According to ML-r2SCAN, quasi-harmonic to first order, NdGaO3 (space group Fdd2) has a r²SCAN orientation-averaged coefficient of linear thermal expansion at 300 K of 7.8 ×10⁻⁶ K⁻¹.
At the ML-r2SCAN, quasi-harmonic to first order level, Sm3Au3Fe4 intermetallic (space group I-43d) shows a r²SCAN orientation-averaged coefficient of linear thermal expansion at 300 K of 14.4 ×10⁻⁶ K⁻¹.
According to ML-r2SCAN, Al3Fe8Ru23 intermetallic (space group P-6m2) has an average linear thermal expansion coefficient at 300 K of 8.5 ×10⁻⁶ K⁻¹.
At the ML-r2SCAN level, HfAs (hafnium arsenide) (space group I422) shows an average linear thermal expansion coefficient at 300 K of 8.2 ×10⁻⁶ K⁻¹.
At the ML-r2SCAN, quasi-harmonic to first order level, TbGdPdAuC4 (space group Amm2) shows a r²SCAN orientation-averaged coefficient of linear thermal expansion at 300 K of 8.6 ×10⁻⁶ K⁻¹.
According to ML-r2SCAN, quasi-harmonic to first order, Ca3Al2GaCoSi6Ni2 (space group P4mm) has a r²SCAN orientation-averaged coefficient of linear thermal expansion at 300 K of 12.6 ×10⁻⁶ K⁻¹.
At the ML-r2SCAN level, Ti5P2C3 (space group R-3m) shows an average linear thermal expansion coefficient at 300 K of 7.3 ×10⁻⁶ K⁻¹.
According to ML-r2SCAN, quasi-harmonic to first order, Sr5ScGa4Hg2 intermetallic (space group Imm2) has a r²SCAN orientation-averaged coefficient of linear thermal expansion at 300 K of 17.4 ×10⁻⁶ K⁻¹.